Estimates from a network trained on simulations for materials that may not exist

When the Ag–La antisite pair in AgPtLa (space group P-62m, no. 189) (charge: 0) is calculated with ML-r2SCAN meta-GGA, the close anti-site pair energy is 1.9 eV.
When amorphous La60Sc40 oxide is calculated with ML-r2SCAN with HSE06's shift (remark: a learned potential made the glass; this method failed a lab check), the estimated Tauc optical gap is 5.1 eV.
When P42/mnm IrO2(100) on Ama2 Sr2SnS4(100) is calculated with ML-r2SCAN+rVV10 with HSE06 band edges (remark: this method failed a lab check), the ΦBn is 1.8 eV.
We ran ML-r2SCAN+rVV10 on Se(10-10) (P3121) on a CoAl2O4(111) (Fd-3m) substrate (remark: this method failed a lab check) and found that its separation work is 0.6 J m-2.
We ran ML-r2SCAN meta-GGA on the (010) surface of Zn3Ga3Ag2 (space group Pbam) and found that its surface energy γ is 0.7 J m-2.
We ran ML-DFT-LDA on GaBaLi2BO2N2 (space group P2/m, no. 10) and found that its heat of formation is -1.8 eV per atom.
We ran ML-r2SCAN with HSE06's shift on glassy GaInSeS (atomic ratio Ga:In:Se:S = 32:17:18:33) (remark: a learned potential made the glass; this method failed a lab check) and found that its estimated Tauc optical gap is 1.5 eV.
We ran ML-HSE06 + spin-orbit coupling on the InGaAs (56.25% In)/In0.25Al0.1875Ga0.5625As0.25Sb0.75 interface, (001) orientation, at the in-plane lattice constant of InP (remark: this method failed a lab check) and found that its valence band discontinuity ΔEv (positive if higher in In0.5625Ga0.4375As) is -0.6 eV.